Values estimated by a neural network (not simulated directly).

According to ML-r2SCAN meta-GGA, LuZnB2IO5 in P4/mmm has an elastic shear modulus of 39.3 GPa.
At the ML-r2SCAN meta-GGA level, NaMn2TlRe2Os4 in Pn-3m shows an elastic shear modulus of 86 GPa.
According to ML-r2SCAN meta-GGA, Cu28Pd12Al11 in R3m has an elastic shear modulus of 47.0 GPa.
At the ML-r2SCAN meta-GGA level, cubic GaAl31N32 in #215 shows an elastic shear modulus of 131 GPa.
According to ML-r2SCAN meta-GGA, tetragonal Ru4Zn2GaMg in #123 has an elastic shear modulus of 79 GPa.
At the ML-r2SCAN meta-GGA level, rhombohedral Cd4ScSe5 in #166 shows an elastic shear modulus of 28.0 GPa.
According to ML-r2SCAN meta-GGA, tetragonal Zn2PbSiP4 in #82 has an elastic shear modulus of 45.6 GPa.
According to ML-r2SCAN meta-GGA, triclinic Hf6TiN8 in #2 has an elastic shear modulus of 171 GPa.
At the ML-r²SCAN+rVV10 level, orthorhombic La2CuTe in #63 shows an elastic shear modulus of 21.4 GPa.
According to ML-r2SCAN meta-GGA, monoclinic NaSr5GeTe5 in #8 has an elastic shear modulus of 17.9 GPa.
According to ML-r²SCAN+rVV10, S12H8NiSr2O6 in C2/c has an elastic shear modulus of 10.4 GPa.
According to ML-r2SCAN meta-GGA, tetragonal CaLaGa2Ge2Rh2Au2 in #129 has an elastic shear modulus of 37.5 GPa.
At the ML-r²SCAN+rVV10 level, monoclinic YSc2Zr3N6 in #12 shows an elastic shear modulus of 172 GPa.
At the ML-r2SCAN meta-GGA level, orthorhombic CaAcIr3 in #63 shows an elastic shear modulus of 39.5 GPa.
At the ML-r²SCAN+rVV10 level, AgGa3As2S2 in P-4m2 shows an elastic shear modulus of 29.5 GPa.
At the ML-r2SCAN meta-GGA level, orthorhombic Ti5Cu8Rh2In5 in #51 shows an elastic shear modulus of 53 GPa.